Zn<sub>0.6875</sub>Cd<sub>0.3125</sub>Se/Zn<sub>0.5625</sub>Cd<sub>0.4375</sub>Se<sub>0.75</sub>Te<sub>0.25</sub> heterostructure on InP(001) by ML-HSE06 with spin–orbit coupling (remark: this method failed a lab check) → hole barrier from the first layer into the second -0.3 eV
Zn<sub>0.3125</sub>Cd<sub>0.6875</sub>Se/Zn<sub>0.1875</sub>Cd<sub>0.3125</sub>Mg<sub>0.5</sub>Se heterostructure on InP(001) by ML-HSE06 with spin–orbit coupling (remark: this method failed a lab check) → hole barrier from the first layer into the second 0.4 eV
Al<sub>0.8125</sub>Ga<sub>0.1875</sub>As/GaSb heterostructure on InP(001) by ML-HSE06 with spin–orbit coupling (remark: this method failed a lab check) → hole barrier from the first layer into the second -1.2 eV
Ge<sub>0.90625</sub>Sn<sub>0.09375</sub>/In<sub>0.9375</sub>Al<sub>0.0625</sub>As heterostructure on GaSb(110) by ML-HSE06 with spin–orbit coupling (remark: this method failed a lab check) → hole barrier from the first layer into the second 0.7 eV
In<sub>0.625</sub>Ga<sub>0.375</sub>As/Zn<sub>0.1875</sub>Mg<sub>0.8125</sub>S<sub>0.5625</sub>Se<sub>0.4375</sub> heterostructure on AlAs<sub>0.9375</sub>P<sub>0.0625</sub>(001) by ML-HSE06 with spin–orbit coupling (remark: this method failed a lab check) → hole barrier from the first layer into the second 2.1 eV
In0.5625Al0.1875Ga0.25As/AlAs0.5Sb0.5 on In0.75Al0.25As(001) by ML-HSE06 with spin–orbit coupling (remark: this method failed a lab check) → hole barrier from the first layer into the second 0.0 eV
Cd0.75Mg0.25Te/In0.6875Ga0.3125As0.4375Sb0.5625 on InAs0.625Sb0.375(001) by ML-HSE06 with spin–orbit coupling (remark: this method failed a lab check) → hole barrier from the first layer into the second -0.6 eV
GaAs/Si<sub>0.15625</sub>Ge<sub>0.84375</sub> heterostructure on Si<sub>0.75</sub>Ge<sub>0.25</sub>(001) by ML-HSE06 with spin–orbit coupling (remark: this method failed a lab check) → hole barrier from the first layer into the second -0.4 eV
In<sub>0.1875</sub>Ga<sub>0.8125</sub>P<sub>0.5</sub>Sb<sub>0.5</sub>/Cd<sub>0.125</sub>Mg<sub>0.875</sub>S<sub>0.625</sub>Se<sub>0.375</sub> heterostructure on InP(001) by ML-HSE06 with spin–orbit coupling (remark: this method failed a lab check) → hole barrier from the first layer into the second 2.1 eV
MgS<sub>0.125</sub>Se<sub>0.625</sub>Te<sub>0.25</sub>/In<sub>0.375</sub>Al<sub>0.625</sub>As heterostructure on InP(001) by ML-HSE06 with spin–orbit coupling (remark: this method failed a lab check) → hole barrier from the first layer into the second -0.9 eV
In<sub>0.9375</sub>Al<sub>0.0625</sub>As/AlP heterostructure on InAs(001) by ML-HSE06 with spin–orbit coupling (remark: this method failed a lab check) → hole barrier from the first layer into the second 0.3 eV
GaN/In0.1875Al0.4375Ga0.375N on In0.25Ga0.75N(10−10) by ML-HSE06 with spin–orbit coupling (remark: this method failed a lab check) → hole barrier from the first layer into the second 0.2 eV
Hg<sub>0.375</sub>Cd<sub>0.125</sub>Mg<sub>0.5</sub>Te/Hg<sub>0.125</sub>Cd<sub>0.875</sub>S<sub>0.125</sub>Te<sub>0.875</sub> heterostructure on CdTe(110) by ML-HSE06 with spin–orbit coupling (remark: this method failed a lab check) → hole barrier from the first layer into the second -0.1 eV
Zn<sub>0.375</sub>Cd<sub>0.625</sub>Se/Al<sub>0.375</sub>Ga<sub>0.625</sub>As heterostructure on GaSb(001) by ML-HSE06 with spin–orbit coupling (remark: this method failed a lab check) → hole barrier from the first layer into the second -0.8 eV
In<sub>0.375</sub>Ga<sub>0.625</sub>As/Hg<sub>0.5625</sub>Cd<sub>0.4375</sub>S<sub>0.75</sub>Te<sub>0.25</sub> heterostructure on AlAs<sub>0.55</sub>Sb<sub>0.45</sub>(001) by ML-HSE06 with spin–orbit coupling (remark: this method failed a lab check) → hole barrier from the first layer into the second 0.3 eV
MgS0.8125Se0.1875/Si0.40625Ge0.59375 on Ge0.875Sn0.125(110) by ML-HSE06 with spin–orbit coupling (remark: this method failed a lab check) → hole barrier from the first layer into the second -2.4 eV